Predictions of a model fitted to DFT for materials that may not exist (not first-principles results)

We ran ML-DFT (r2SCAN) on Fe2Co2GaTe (space group P-6) and found that its best-axis ρλ is 12.2 ×10⁻¹⁶ Ω m².